Output of a DFT surrogate for known or invented materials (not calculations):

Q: What does ML-DFT (PBEsol) give for a (111) slab of W₃Si₂ (Pmma, orthorhombic)?
A: The surface formation energy is 2.57 J/m2.

Task: estimate the ML-DFT (r2SCAN) result for a-Zn–Bi–O (34.7 at.% Zn, 12.2 at.% Bi and 53.1 at.% O) (remark: a learned potential made the glass).
Answer: low-frequency dielectric constant 16.9

Q: What does ML-DFT (r2SCAN) give for Nd₂Si₄B₂S₇O₇ (P1̄, triclinic)?
A: The incompressibility is 58 GPa.

Q: What does ML-hybrid DFT (HSE06) give for Rb2ZnSnTeSe3 (Cm)?
A: The estimated E_gap is 1.97 eV.